Machine-learning estimates, not calculations

A complex of a C interstitial and a C dopant on a Ga site in β-Ga2O3 in C2/m, #12 was studied in estimated HSE, where its pairing energy (C_Ga^{+} + C_i^{2+} → (C_Ga-C_i)^{3+}, positive means attraction) equals 1.5 eV.